Predictions of a model fitted to DFT for known or invented materials (not calculations):

With ML-r2SCAN+rVV10 with HSE06 band edges, we obtain for hexagonal GaN(101̄0) deposited on cubic Gd₂O₃(110) (remark: 4f levels left out) a CBO (GaN relative to Gd₂O₃) of -0.82 eV.
With ML-r2SCAN with HSE06 band edges, we obtain for Zr at the Hf position (ZrHf) in CuInHfTe₂S (space group Ima2, no. 46) (optimal growth conditions for forming the defect) (remark: further charges may be stable) a defect formation energy ΔH_D,q (q = 0, E_F = E_V) of 0.25 eV.
With ML-r2SCAN+rVV10, we obtain for Fd-3m PrMg2(111) on Pm-3m HoMg(110) a work function of PrMg₂ minus that of HoMg of -0.45 eV.
With ML-r2SCAN, we obtain for Ta₄NbMn (space group P4/mmm, no. 123) a R(650 nm) of 58.3 %.